Estimates, from a fitted model

Columns: ML-estimated highest phonon frequency [cm⁻¹]; ML-estimated Debye temperature [K]; ML-estimated average atomic volume [Å³]; ML-estimated temperature of fusion [kelvin]
AuSBr7, 430 104 32.1 339
P5S8.82Se0.18, 624 207 24.1 608
Ga3As2H26Te8N10, 2494 214 14.84 559
Cs2LiFeCl6, 326 188 26.7 761
KNa2CN2, 1719 335 16.50 864
H5Cl5O12, 2450 208 13.59 222
K3YO8, 909 305 15.75 1014
BaH2CClS3 (C2/m), 2535 217 20.0 723
NaAlH2SeO5, 1933 468 10.54 850
Cd3CoRuO6, 638 335 12.15 1430
CeH4C4O10, 3016 353 11.21 696
FeSBr, 428 208 22.1 908
Hg0.97Cd0.03S, 323 146 24.3 914
Ca(LiO)2, 520 720 10.67 1874
La4Se2SN2, 489 242 24.4 1850
Mg2Re2O7, 747 543 10.66 1685
LaGe3Au, 226 256 20.9 1247
Lu2Se3 (R-3c), 196 216 26.8 1960
ZnCr6Ge2Pb10O32F2, 995 249 15.01 1109
ScVS8P2, 625 253 22.9 1056
Na5H6N9C4, 3459 368 11.61 747
RbBi2SbS6, 350 180 26.9 927
Mn0.9Ni0.1AgO2.058, 650 320 11.97 1447
TiMn4Se10, 274 244 21.8 1179